A fitted model's guesses for known or invented materials (not calculations)

We ran ML-DFT (r2SCAN) on As solute in Ni at 900 K and found that its ΔG_seg (bulk → GB) is -0.61 eV.
When Sc in Au at 400 K is calculated with ML-DFT (r2SCAN), the ΔG_seg (bulk → GB) is -0.20 eV.
When C solute in Rh at 600 K is calculated with ML-DFT (r2SCAN), the ΔG_seg (bulk → GB) is -0.75 eV.
When Y solute in Cu at 400 K is calculated with ML-DFT (r2SCAN), the ΔG_seg (bulk → GB) is -1.47 eV.
When C solute in Ru at 800 K is calculated with ML-DFT (r2SCAN), the ΔG_seg (bulk → GB) is -1.04 eV.
When Tc solute in Al at 500 K is calculated with ML-DFT (r2SCAN), the ΔG_seg (bulk → GB) is -0.28 eV.
When La in Mo at 600 K is calculated with ML-DFT (r2SCAN), the ΔG_seg (bulk → GB) is -2.16 eV.
When N solute in Ti at 600 K is calculated with ML-DFT (r2SCAN), the ΔG_seg (bulk → GB) is -0.06 eV.
When Cr solute in Cu at 450 K is calculated with ML-DFT (r2SCAN), the ΔG_seg (bulk → GB) is -0.31 eV.
When Hg solute in Ag at 550 K is calculated with ML-DFT (r2SCAN), the ΔG_seg (bulk → GB) is -0.14 eV.
When V solute in Ir at 400 K is calculated with ML-DFT (r2SCAN), the ΔG_seg (bulk → GB) is -0.16 eV.
We ran ML-DFT (r2SCAN) on Y solute in Cu at 650 K and found that its ΔG_seg (bulk → GB) is -1.43 eV.
We ran ML-DFT (r2SCAN) on Sc solute in Au at 650 K and found that its ΔG_seg (bulk → GB) is -0.15 eV.
When Y solute in Ta at 600 K is calculated with ML-DFT (r2SCAN), the ΔG_seg (bulk → GB) is -0.96 eV.
When Sc in Co at 600 K is calculated with ML-DFT (r2SCAN), the ΔG_seg (bulk → GB) is -0.80 eV.
We ran ML-DFT (r2SCAN) on Ga solute in W at 400 K and found that its ΔG_seg (bulk → GB) is -1.02 eV.
When In solute in Al at 800 K is calculated with ML-DFT (r2SCAN), the ΔG_seg (bulk → GB) is -0.50 eV.
We ran ML-DFT (r2SCAN) on As solute in Mo at 600 K and found that its ΔG_seg (bulk → GB) is -1.23 eV.
We ran ML-DFT (r2SCAN) on Cr in Cu at 550 K and found that its ΔG_seg (bulk → GB) is -0.31 eV.
When I solute in Pt at 850 K is calculated with ML-DFT (r2SCAN), the ΔG_seg (bulk → GB) is -0.97 eV.
We ran ML-DFT (r2SCAN) on H solute in Ir at 500 K and found that its ΔG_seg (bulk → GB) is -0.59 eV.
When Cl solute in Ti at 750 K is calculated with ML-DFT (r2SCAN), the ΔG_seg (bulk → GB) is -0.37 eV.
We ran ML-DFT (r2SCAN) on N solute in Pt at 650 K and found that its ΔG_seg (bulk → GB) is -0.36 eV.
We ran ML-DFT (r2SCAN) on Hg solute in W at 550 K and found that its ΔG_seg (bulk → GB) is -1.78 eV.
When Tc solute in Al at 550 K is calculated with ML-DFT (r2SCAN), the ΔG_seg (bulk → GB) is -0.28 eV.
When In solute in Pt at 500 K is calculated with ML-DFT (r2SCAN), the ΔG_seg (bulk → GB) is -0.19 eV.
When I solute in Al at 550 K is calculated with ML-DFT (r2SCAN), the ΔG_seg (bulk → GB) is -1.79 eV.
We ran ML-DFT (r2SCAN) on Ti in Ni at 400 K and found that its ΔG_seg (bulk → GB) is -0.44 eV.
When N in Al at 400 K is calculated with ML-DFT (r2SCAN), the ΔG_seg (bulk → GB) is -0.41 eV.
We ran ML-DFT (r2SCAN) on Pd dissolved in Co (hcp) at 600 K and found that its ΔG_seg (bulk → GB) is -0.26 eV.
We ran ML-DFT (r2SCAN) on In solute in Mo at 600 K and found that its ΔG_seg (bulk → GB) is -0.93 eV.
We ran ML-DFT (r2SCAN) on Ru solute in Au at 600 K and found that its ΔG_seg (bulk → GB) is -0.10 eV.